Estimated by a model fitted to DFT

* cubic GdSb (100) deposited on cubic HfRu (100): estimated r²SCAN+rVV10 work of separation 3.46 J/m²
* cubic SrTe (100) deposited on trigonal TiS2 (0001): estimated r²SCAN+rVV10 work of separation 0.44 J/m²
* cubic Nb (111) deposited on tetragonal Sr4P2O (101): estimated r²SCAN+rVV10 (remark: this method failed a lab check: work of separation) work of separation 1.72 J/m²
* orthorhombic AlGaN2 (110) [wurtzite (10-10)] deposited on tetragonal SrAu2O4 (100): estimated r²SCAN+rVV10 work of separation 2.5 J/m²
* orthorhombic Ag3PS4 (100) deposited on trigonal BeF2 (10-11): estimated r²SCAN+rVV10 work of separation 0.44 J/m²
* tetragonal Sn (100) deposited on cubic Li2S (110): estimated r²SCAN+rVV10 (remark: this method failed a lab check: work of separation) work of separation 0.49 J/m²
* cubic ZrRu (100) deposited on trigonal La2O3 (0001): estimated r²SCAN+rVV10 (remark: this method failed a lab check: work of separation) work of separation 2.04 J/m²
* cubic Th (100) deposited on hexagonal Zr (0001): estimated r²SCAN+rVV10 work of separation 2.65 J/m²
* tetragonal W2B (101) deposited on orthorhombic ZrSi2 (010): estimated r²SCAN+rVV10 work of separation 4.91 J/m²
* tetragonal GeO2 (100) deposited on tetragonal BaZrN2 (001): estimated r²SCAN+rVV10 work of separation 0.96 J/m²
* orthorhombic PtO2 (010) deposited on cubic SrS (100): estimated r²SCAN+rVV10 work of separation 1 J/m²
* Cu (111) in contact with Y2SiO5 (−111): estimated r²SCAN+rVV10 (remark: this method failed a lab check: a work of adhesion's change between two substrates) work of separation 1.16 J/m²
* Pbcn Rh2S3(001) on Fm-3m Rb2O(110): estimated r²SCAN+rVV10 work of separation 1.39 J/m²
* Fm-3m SrS(100) on P-4m2 CdZnTe2(100) [zincblende (110)]: estimated r²SCAN+rVV10 work of separation 0.49 J/m²
* tetragonal CuAu (001) deposited on tetragonal Ti4O5 (001): estimated r²SCAN+rVV10 work of separation 1.85 J/m²
* Ru (0001) in contact with N-terminated Ti3AlN (111): estimated r²SCAN+rVV10 (remark: this method has passed no lab check, and failed one on pairs that react) work of separation 4.51 J/m²
* cubic BaNbO3 (100) deposited on tetragonal BiOI (001): estimated r²SCAN+rVV10 (remark: this method failed a lab check: work of separation) work of separation 1.09 J/m²
* orthorhombic Pd2B (101) deposited on cubic Ta (100): estimated r²SCAN+rVV10 work of separation 4.69 J/m²
* orthorhombic VB (001) deposited on cubic SrPd2 (100): estimated r²SCAN+rVV10 work of separation 3.06 J/m²
* Be(0001) on HfO2(210) (polar orthorhombic hafnia structure): estimated r²SCAN+rVV10 (remark: this method failed a lab check: a work of adhesion's change between two substrates) work of separation 1.2 J/m²
* tetragonal V5Si3 (100) deposited on tetragonal BaHBr (001): estimated r²SCAN+rVV10 (remark: this method failed a lab check: work of separation) work of separation 0.97 J/m²
* Cr (110) in contact with NaTaO3 (120): estimated r²SCAN+rVV10 (remark: this method failed a lab check: a work of adhesion's change between two substrates) work of separation 1.49 J/m²
* tetragonal Pd4Se (100) deposited on orthorhombic KO (110): estimated r²SCAN+rVV10 (remark: this method failed a lab check: work of separation) work of separation 1.11 J/m²
* hexagonal Tc (0001) deposited on orthorhombic FeP2 (010): estimated r²SCAN+rVV10 (remark: this method failed a lab check: work of separation) work of separation 4.56 J/m²